A fitted model's guesses for materials that may not exist (not simulated directly).

ML-r2SCAN predicts that VAl₁₂ (space group Im3̄) has a Poisson's ratio of 0.28. ML-r2SCAN predicts that YbPtGe (space group Pnma) has a Poisson's ratio of 0.32. ML-r2SCAN predicts that Y₄Zn₃Cu₂Rh₂Au₆ (space group P4/mmm) has a Poisson's ratio of 0.37. ML-r²SCAN+U predicts that V₃Cr₃Cu₉F₃₁ (space group C2/m) has a Poisson's ratio of 0.34.